ML-r2SCAN predicts that amorphous nickel-carbon-nitrogen-hydrogen (23 at.% Ni, 8 at.% C, 17 at.% N and 52 at.% H, 1.959 g/cm3) (remark: a learned potential made the glass) has a static dielectric constant ε_0 of 8.8.

ML-r2SCAN gives LuPd₄As (Cmmm) an E_f of -0.70 eV/atom.

ML-HSE06 predicts that Si on V's site in NaVO2F2 (P21) (remark: further charges may be stable) has a (-1/0) charge transition level above the VBM of 2.87 eV.

ML-r2SCAN+rVV10 predicts that amorphous Ga61As29Nb10 oxide (remark: a learned potential made the glass) has an energy of formation of -1.98 eV/atom.

ML-r2SCAN predicts that Ba₃SrZn₂W₂O₁₂ (P2₁/c) (remark: without LO-TO splitting) has a highest optical phonon frequency at Γ of 838 cm-1.

ML-r2SCAN+rVV10 with HSE06 band edges predicts that a film of InSe(0001) (P6̄m2) on monoclinic Ga₂O₃(100) has a valence band offset (InSe relative to Ga₂O₃) of 2.36 eV.

ML-r2SCAN+rVV10 with HSE06 band edges predicts that a film of cubic SrTe(100) on tetragonal CuInSe₂(101), fit 2 has a valence band offset (SrTe relative to CuInSe₂) of -0.02 eV.

ML-DD-RSH-CAM gives Ru on Mg's site in CaMg3SiN4 (I41/a) (remark: further charges may be stable) a (0/+1) charge transition level above the VBM of 2.71 eV.

ML-r2SCAN gives the (100) surface of BiIr2SbSe2 (I23) (from the bulk band edges) an IP of 5.03 eV.

ML-HSE06+SOC predicts that a GaSb₀.₉₃₇₅As₀.₀₆₂₅/ZnTe₀.₈₁₂₅S₀.₁₈₇₅ heterostructure on a (001) GaAs substrate (remark: this method failed a lab check) has a valence band offset (GaAs₀.₀₆₂₅Sb₀.₉₃₇₅ relative to ZnS₀.₁₈₇₅Te₀.₈₁₂₅) of 0.98 eV.

ML-r2SCAN predicts that the (110) surface of Cs3BP2 (C2/c) (from the bulk band edges) has an IP of 2.70 eV.

ML-r2SCAN predicts that Y₃Ni₂ (C2/m) has a bulk modulus B_0 of 62 GPa.

ML-r2SCAN predicts that TiCoIn (Cmcm) has a G of 56 GPa.

ML-r2SCAN+rVV10 with HSE06 band edges predicts that Re(0001) on top of NaF(001) (rock salt structure) has a Schottky barrier to the conduction band of 4.17 eV.

ML-r2SCAN gives Al with La in solid solution (450 K) a free energy change per solute atom on segregation from the bulk to grain boundaries of -1.82 eV.

ML-r2SCAN predicts that a (0001) slab of LaTaN₂ (R3̄m) has a surface energy γ of 1.35 J m⁻².

an ML model of a dielectric-dependent hybrid+SOC gives β-Al0.75In0.25GaO3/β-Al0.75In0.5Ga0.75O3 on β-Al0.75Ga1.25O3(−201) (remark: this method failed a lab check) a conduction band offset (β-Al₀.₇₅In₀.₅Ga₀.₇₅O₃ relative to β-Al₀.₇₅In₀.₂₅GaO₃) of -0.36 eV.

ML-r2SCAN+rVV10 gives amorphous La55Ta27Nb18 oxynitride with 5% N (remark: a learned potential made the glass) an energy of formation of -3.37 eV/atom.

ML-r2SCAN with HSE06's shift gives amorphous Ge55Te33S12 (remark: a learned potential made the glass; this method failed a lab check) an estimated optical band gap (Tauc) of 0.36 eV.

ML-r2SCAN+rVV10 with HSE06 band edges predicts that a rhombohedral PdCoO₂(011̄2) contact on hexagonal AlN(0001)A (remark: this method failed a lab check) has a Schottky barrier to the conduction band of 3.40 eV.

ML-r2SCAN gives SeFe₄B₄ (P4₂/n) an unscreened plasma frequency of 1.23 eV.

ML-r2SCAN+rVV10 gives amorphous Si₂₇.₆Pb₇.₂B₁.₁O₆₄.₁ (remark: a learned potential made the glass) a mass per unit volume of 3.52 g/cm^3.

ML-r2SCAN with hybrid band edges gives the a-Ge₀.₉La₀.₁O₁.₉₅–GaN interface (remark: a learned potential made the glass; this method failed a lab check) a conduction band offset (Ge₀.₉La₀.₁O₁.₉₅ relative to GaN) of 1.04 eV.

ML-r2SCAN gives a TaRu gate on a-SiO₂ (remark: a learned potential made the glass) a work per unit area to separate the interface without relaxation of 1.72 J m⁻².